Estimates for ideal, clean interfaces

[ML-r2SCAN+rVV10] P63mc MoN(10-10) on Fm-3m SrF2(110) (remark: this method failed a lab check: work of separation): work of separation = 0.85 J/m²
[ML-r2SCAN+rVV10] orthorhombic Ge2ON2(110) with a NaTl-type LiGa(111) overlayer (remark: this method failed a lab check: work of separation): work of separation = 2.32 J/m²
[ML-r2SCAN+rVV10] spinel ZnRh2O4(100) with a cubic RbH(100) overlayer: work of separation = 1.85 J/m²
[ML-r2SCAN+rVV10] P4/mcc NbTe4(100) on P-3m1 BaMg2Bi2(10-11) (remark: this method failed a lab check: work of separation): work of separation = 0.48 J/m²